| compound | method | remark | threshold shift [V] |
|---|---|---|---|
| amorphous SiO2/HfO2 with a dipole layer of P oxide (10.9×10¹⁴ cations/cm²) | ML-r²SCAN | a learned potential made the glass; this method failed a lab check; the HfO2 is largely crystalline | -0.478 |
| amorphous SiO2/HfO2 with a mixed-oxide dipole layer (50% Sm, 50% Ho) | ML-r²SCAN | a learned potential made the glass; this method failed a lab check; the HfO2 is largely crystalline | -0.422 |